# Neural-network predictions for possibly hypothetical materials (not first-principles results)

We ran ML-r2SCAN+U on Li4NiPdO6 (space group No. 5) and found that its hole mass is 3.3 m_e.
When Fr2NaScCl6 (space group Fm-3m) is calculated with ML-r2SCAN+rVV10, the hole mass is 2.39 m_e.
We ran ML-DFT (r2SCAN) on Cs2Ru(NO)Cl5·2H2O (space group No. 14) and found that its hole mass is 24.4 m_e.
We ran ML-DFT (r2SCAN) on AcHS (space group No. 194) and found that its hole mass is 1.01 m_e.
We ran ML-r2SCAN+U on LuMnW2O8 (space group No. 2) and found that its hole mass is 7.9 m_e.
We ran an ML model of a calculation of effective masses (r2SCAN on HSE06's structure, without spin-orbit coupling) on GeCS4 (space group No. 23) and found that its mean hole mass is 2.06 mₑ.
We ran ML-r2SCAN+U on FrBa2Mg2F9 (space group No. 160) and found that its hole mass is 9.9 m_e.
We ran ML-r2SCAN+rVV10 on C16H14N2OMo2 (space group No. 5) and found that its hole mass is 12.2 m_e.
We ran ML-DFT (r2SCAN) on K4LiPu3O12 (space group No. 229) and found that its hole mass is 3.8 m_e.
When Zn2Si7Ag29As3O38 (space group No. 44) is calculated with ML-DFT (r2SCAN), the hole mass is 4.2 m_e.
When MnSc2S4 (space group No. 185) is calculated with ML-DFT (r2SCAN), the hole mass is 1.99 m_e.
When KLiV2Bi4O12 (space group No. 9) is calculated with ML-r2SCAN+rVV10, averaged at 300 K, the mean hole mass is 4.6 mₑ.
We ran ML-DFT (r2SCAN) on In2Ga4O9 (space group No. 193) and found that its hole mass is 4.0 m_e.
When FrAs2IO8 (space group No. 2) is calculated with ML-DFT (r2SCAN), the hole mass is 4.1 m_e.
We ran ML-r2SCAN+rVV10 on AgBiSnSeS2 (space group P3m1) and found that its hole mass is 0.69 m_e.
We ran ML-r2SCAN+rVV10 on Si14H18B2Mo6 (space group No. 2) and found that its hole mass is 1.68 m_e.
When C16H14NPS2 (space group No. 7) is calculated with ML-r2SCAN+rVV10, the hole mass is 8.8 m_e.
We ran ML-r2SCAN+U on KV(HSeO3)2 (space group No. 36) and found that its hole mass is 3.9 m_e.
We ran ML-r2SCAN+rVV10 on FrRbH2 (space group No. 123) and found that its hole mass is 0.58 m_e.
When RbWCl6 (space group C2/c) is calculated with ML-r2SCAN+U+rVV10, the hole mass is 7.9 m_e.
We ran ML-DFT (r2SCAN) on Cs2SnW3O12 (space group No. 5) and found that its hole mass is 4.7 m_e.
We ran ML-r2SCAN+U on Rb16PuTe3O20 (space group No. 79) and found that its hole mass is 29.7 m_e.
When C9H15GdO12 (space group No. 9) is calculated with ML-DFT (r2SCAN), the hole mass is 7.9 m_e.
We ran ML-r2SCAN+U on Ba3CrBiTeO9 (space group No. 25) and found that its hole mass is 3.6 m_e.